Si (111) contacted by TiAl₂
functional: ML-r2SCAN
interface energy E_int: 0.94 J/m²

AlGaAs₂ (001) contacted by TaS₂
functional: ML-r2SCAN
interface energy E_int: 0.28 J/m²